Neural-network predictions:

[ML-HSE06 + SOC] Al0.875In0.125P/AlAs heterojunction grown on GaAs(001) (remark: this method failed a lab check): hole barrier from the first layer into the second = -0.31 eV
[ML-HSE] Tl2TcI2Cl4 (space group C2/m): predicted band gap = 2.19 eV
[ML-r²SCAN] HgZr4N3 (space group P63/mmc): predicted band gap = 0.00 eV
[ML-r²SCAN] Ti (space group P63/mmc), dilute Nb solute: heat of solution from its element = 0.39 eV
[ML-r²SCAN] Sn8U3W5O32 (space group P-1): mean lattice thermal conductivity with one isotope of each element at 300 K by the Boltzmann equation in r2SCAN = 1.51 W/(m K)
[ML-r²SCAN] HfIr3 (space group Pm-3m), hafnium–iridium anti-site defect pair, charge: 0: energy to exchange two nearby atoms = 3.34 eV
[ML-r²SCAN] Sc3GaN4 (space group P2/m): electron effective mass = 0.40 m_e
[ML-r²SCAN] (C4H4N2)(C6H2O2F4) (space group P-1): electronic permittivity by r2SCAN = 2.76
[ML-r²SCAN] InAlP2(001) covered by Ba: interface energy = -1.87 J/m²
[ML-r²SCAN] amorphous TiO2-doped Y2O3 (21.4 mol% TiO2) (remark: a learned potential made the glass): static dielectric constant = 19.3
[ML-r²SCAN+rVV10 with HSE06 band edges] Pmmn Ag3Sn(001) on P-3m1 SrMg2As2(10-11), fit 3 (remark: this method failed a lab check): electron barrier = 1.03 eV
[ML-r²SCAN] YbZnGa (space group P63/mmc): bulk modulus = 61 GPa